Surrogate-model predictions

Compound	Symmetry	System	Functional	Remark	Result
α-Al2O3	-	F_O-Fe_i pair	ML-HSE06	-	binding energy of the pair in charge state +3 -0.73 eV
Hf0.5Zr0.5O2 in hafnia's polar orthorhombic form, with Hf and Zr in alternate (001) planes	-	Be replacing a Zr atom next to a W atom occupying a Hf site	surrogate HSE06	-	pair binding energy (Be_Zr(0) + W_Hf(+2) → Be_Zr–W_Hf(+2)) 0.64 eV
wurtzite AlN	-	In occupying one Al site with O occupying one N site as its nearest neighbour	ML-estimated HSE06	shallow levels aren't counted	+1/-1 level, VBM-referenced 4.61 eV
baddeleyite-type HfO2	-	W at a Hf site beside Re at a Hf site	ML-predicted HSE06	shallow levels aren't counted	thermodynamic +1/0 level above the valence band 3.7 eV
wurtzite GaN	P63mc	As in place of one Ga atom paired with Hf substituting for Ga	ML-predicted HSE06	shallow levels aren't counted	thermodynamic charge transition level (+3/+1) from the valence band 1.88 eV
diamond cubic Si	Fd-3m	Cu atom at an interstitial site next to interstitial Ni	estimated HSE06	-	neutral-state association energy 0.18 eV
zinc-blende GaP	-	Ge on the Ga sublattice paired with the Lu_Ga substitutional defect at nearest-neighbour distance	estimated HSE06	-	binding energy (positive if they attract) (Fermi level at the valence band's top) 0.04 eV
alpha-quartz SiO2	P3221	complex of gallium at an oxygen site and zirconium in place of one silicon atom	ML-predicted HSE06	-	energy released by the reaction Ga_O(+3) + Zr_Si(0) + h⁺ → Ga_O–Zr_Si(+4) 2.69 eV
3C-SiC	-	Mg_int carrying total charge +2	ML-r2SCAN	-	migration barrier 2.55 eV
wurtzite BeO	-	nearest-neighbour pair of the Si-on-Be substitution and Ni at an interstitial site	ML-predicted HSE06	-	fixed-charge binding energy for Si_Be(-2) + Ni_i(0) → Si_Be–Ni_i(-2) 2.3 eV
diamond (C)	-	K_C-Sn_C complex	surrogate HSE06	-	complex binding energy for total charge -1 4.31 eV
TiO2	I41/amd	0 state of interstitial Ge, anatase	ML-r2SCAN	-	migration energy 0.94 eV
tetragonal SrTiO3	-	nearest-neighbor pair of a V_O vacancy and a C atom occupying a Ti site	surrogate HSE06	-	pair binding energy for a Fermi level at the conduction band's bottom 0.88 eV
monoclinic ZrO2	-	O at an interstitial site paired with the Ga_Zr substitutional defect at nearest-neighbour distance	surrogate HSE06	shallow levels aren't counted	-1/-3 thermodynamic level below the CBM 2.51 eV
2H-WSe2	P63/mmc	nearest-neighbor pair of Ti on the W site and Ga in place of one W atom	ML-estimated HSE06	-	binding energy with the Fermi level at the conduction band's bottom -1.78 eV
wurtzite ZnO	P63mc	P-on-O substitution next to one Li atom in an interstitial position	estimated HSE06	-	defect-pair binding energy for P_O(-1) + Li_i(+1) → P_O–Li_i(0) 0.76 eV